Surrogate-model predictions

[ML-r2SCAN+rVV10] Pm-3m KMgH3(110) on F-43m VFeSb(110): work of separation = 2.01 J/m²
[ML-r2SCAN+rVV10] Pb(001) on BaF2(111) (fluorite structure) (remark: this method failed a lab check: a work of adhesion's change between two substrates): work of separation = 0.26 J/m²
[ML-r2SCAN+rVV10] NbPd3(112) [I4/mmm] deposited on PdHg(110) [P4/mmm]: work of separation = 2.92 J/m²
[ML-r2SCAN+rVV10] Pnma Ru2Si(100) on Im-3m Mo(110): work of separation = 5.12 J/m²
[ML-r2SCAN+rVV10] Cu2CdSiS4(110) [Pmn21] deposited on PtS(110) [P42/mmc]: work of separation = 0.7 J/m²
[ML-r2SCAN+rVV10] Th(100) [Fm-3m] deposited on HfSi2(001) [Cmcm]: work of separation = 2.75 J/m²
[ML-r2SCAN+rVV10] Fm-3m Ir2P(100) on P-43m Cu3VS4(100) (remark: this method failed a lab check: work of separation): work of separation = 1.7 J/m²
[ML-r2SCAN+rVV10] Mo3Al2C(110) [P4132] deposited on MgV2O6(001) [C2/m] (remark: this method failed a lab check: work of separation): work of separation = 1.95 J/m²
[ML-r2SCAN+rVV10] Co2MnGa(100) [Fm-3m] deposited on Ac(100) [Fm-3m]: work of separation = 3 J/m²
[ML-r2SCAN+rVV10] Ti(0001) [P63/mmc] deposited on InTaO4(010) [P2/c] (remark: this method failed a lab check: work of separation): work of separation = 3.62 J/m²
[ML-r2SCAN+rVV10] TaSi2(10-10) [P6422] deposited on ZnS(110) [F-43m] (remark: this method failed a lab check: work of separation): work of separation = 1.56 J/m²
[ML-r2SCAN+rVV10] Pm-3m YZn(110) on I41md NbAs(001): work of separation = 3.41 J/m²
[ML-r2SCAN+rVV10] I4/mmm NbPd3(112) on P4/mbm Hf3Ge2(110): work of separation = 4.08 J/m²
[ML-r2SCAN+rVV10] P-6m2 TaN(10-11) on Fm-3m Rh2P(110): work of separation = 4.04 J/m²
[ML-r2SCAN+rVV10] Hf2Si(211) [I4/mcm] deposited on Fe(110) [Im-3m]: work of separation = 4.08 J/m²
[ML-r2SCAN+rVV10] MnF2(100) [P42/mnm] deposited on Si(110) [Fd-3m]: work of separation = 1.36 J/m²
[ML-r2SCAN+rVV10] V3S(110) [I-42m] deposited on Ta2C(0001) [P-3m1]: work of separation = 3.86 J/m²
[ML-r2SCAN+rVV10] ThRh3(100) [Pm-3m] deposited on NbSb2(20-1) [C2/m]: work of separation = 3.5 J/m²
[ML-r2SCAN+rVV10] Pd2Ge(10-10) [P-62m] deposited on Zr3AlN(021) [Cmcm]: work of separation = 3.84 J/m²
[ML-r2SCAN+rVV10] Re(0001)/Y2Si2O7(110) interface (remark: this method failed a lab check: a work of adhesion's change between two substrates): work of separation = 1.22 J/m²
[ML-r2SCAN+rVV10] In(101) [I4/mmm] deposited on SrMg(111) [Pm-3m]: work of separation = 1.58 J/m²
[ML-r2SCAN+rVV10] Cu(111)/ZnO(10−10) interface (remark: this method failed a lab check: a work of adhesion's change between two substrates): work of separation = 1.6 J/m²
[ML-r2SCAN+rVV10] Tb(10-11) [P63/mmc] deposited on Zr5Al3C(10-10) [P63/mcm]: work of separation = 2.55 J/m²
[ML-r2SCAN+rVV10] CrO2(100) [P42/mnm] deposited on Rb2CaH4(001) [I4/mmm] (remark: this method failed a lab check: work of separation): work of separation = 0.83 J/m²
[ML-r2SCAN+rVV10] NiSi(001) [Pnma] deposited on Ni3Se2(01-12) [R32]: work of separation = 2.11 J/m²
[ML-r2SCAN+rVV10] Mg(0001) [P63/mmc] deposited on GaP(110) [F-43m] (remark: this method failed a lab check: work of separation): work of separation = 1.19 J/m²
[ML-r2SCAN+rVV10] Hf2Si(001) [I4/mcm] deposited on HfN(100) [Fm-3m]: work of separation = 3.37 J/m²
[ML-r2SCAN+rVV10] Nb2GaC(0001) [P63/mmc] deposited on W2B(001) [I4/mcm]: work of separation = 5.71 J/m²
[ML-r2SCAN+rVV10] Gd2BiO2(103) [I4/mmm] deposited on YMg(110) [Pm-3m]: work of separation = 1.85 J/m²
[ML-r2SCAN+rVV10] CoAl(110)/BaO-terminated BaZrO3(001) interface (remark: this method failed a lab check: a work of adhesion's change between two substrates): work of separation = 0.83 J/m²
[ML-r2SCAN+rVV10] Mn5Ge3(10-10) [P63/mcm] deposited on LiZnN(100) [F-43m] (remark: this method failed a lab check: work of separation): work of separation = 1.56 J/m²
[ML-r2SCAN+rVV10] CuAu(001) [P4/mmm] deposited on BaWO4(101) [I41/a] (remark: this method failed a lab check: work of separation): work of separation = 0.68 J/m²